1. orthorhombic Ba2 Cu5 Ge3 in No. 72: ML-r²SCAN width of hyperbolic range 0.00 eV
2. tetragonal Mg15 Pd2 Rh1 Ti9 in No. 81: ML-r²SCAN unscreened plasma energy of free electrons 1.7 eV
3. orthorhombic Al1 Mg1 Ni1 in No. 62: ML-r²SCAN reflectance (633 nm) 66 %
4. Li(110) on Y3Ge5(011): ML-r2SCAN+rVV10 contact potential -1.0 eV
5. VNiRh2 in P4/mmm: ML-r²SCAN magnon bandwidth 316 meV
6. Cs3K3ICl8 in R-3m: ML-r2SCAN+U+rVV10 shifted to the HSE06 gap birefringence at 589 nm 0.06
7. orthorhombic Dy1 O12 Y4 Yb3 in No. 62: ML-r²SCAN elastic constant (C13) 108 GPa
8. tetragonal Ca1 La1 Pd6 in No. 123: ML-r²SCAN density 10 g/cm³
9. orthorhombic In1 Mg6 P4 in No. 63: ML-r2SCAN+rVV10 cohesive energy 3.1 eV/atom
10. monoclinic As3 Ba6 Br2 I1 in No. 12: ML-r2SCAN+rVV10 longitudinal sound speed 3.3 km/s
11. Pb(001) on SiO2(100) (rutile structure): ML-r2SCAN+rVV10 spacing 3.3 Å
12. orthorhombic Ir1 La1 in No. 63: ML-r²SCAN interband ε2 (5 eV) 9